Estimates only: a machine-learned model predicted what each named method would give, and no value below is a calculation or measurement. Some random noise has been added.

The pair binding energy (positive if bound) for neutral pair from neutral constituents obtained with ML-estimated HSE for a pair made of an interstitial N atom and an interstitial Li atom in diamond-cubic Ge (Fd-3m) is 1.5 eV.
For a layer of Bi(0001) on a substrate of Sc-terminated ScB2(0001) (aluminium diboride type) with 6.3 atoms of chromium per square nanometre sandwiched between them (remark: this method has passed no lab check, and failed one on pairs that react), we find the ML-estimated r²SCAN+rVV10 impurity-modified work of separation to be 2.2 J/m².
ML-estimated HSE | interstitial Cr next to interstitial Mo in diamond-cubic Ge (Fd-3m) | Eb for neutral defects (> 0 is attractive) | about 2.1 eV
At the ML-estimated HSE level, the E_b (neutral pair from neutral constituents, > 0 is attractive) for Ti on Si's site next to interstitial Fe in diamond cubic Si (Fd-3m) is about 2.0 eV.
The cumulative binding energy that ML-estimated HSE assigns to the Ga2V complex in α-Ge (remark: all defects neutral) is 1.4 eV.
For the pair binding energy (energy released on pairing) for neutral defects of the Se_O-C_O associate in rutile GeO₂ (P4₂/mnm, #136), ML-estimated HSE yields about 1.0 eV.
